Learned estimates of DFT results for real and hypothetical materials (not simulated directly):

Ba2S2SiTe2 [P2_1/m] by ML-r2SCAN+rVV10 (remark: without LO-TO splitting) → highest zone-center phonon frequency 503 cm-1
S3SiTl2 [P-1], I on the S site, in the growth environment that most promotes this defect by ML-r2SCAN+rVV10 with HSE06 band edges (remark: further charges may be stable) → formation energy with Fermi level in mid gap 1.17 eV
film of Co (0001) on Na2O (111) by ML-r2SCAN+rVV10 (remark: this method failed a lab check) → work of separation 0.60 J/m²
a-Cu-Al-H-N (11 at.% Al, 8 at.% H and 2 at.% N, balance Cu, ρ = 2.438 g/cm³) by ML-r2SCAN+rVV10 (remark: a learned potential made the glass) → formation energy 0.17 eV/atom
Fm-3m Ca(100) on R-3m LaCuO2(01-12) by ML-r2SCAN+rVV10 with HSE06 band edges (remark: this method failed a lab check) → electron barrier 0.56 eV
Co6Dy3Ge5 [Immm] by ML-PBEsol → shear modulus 80 GPa
a-Te-S-Sb (8 at.% S and 6 at.% Sb, balance Te) by ML-HSE06 (remark: a learned potential made the glass) → estimated gap without tail states 1.12 eV
Li2NiO6Te(010) slab [Pnn2], from the bulk band edges by ML-HSE06 → ionization energy 8.70 eV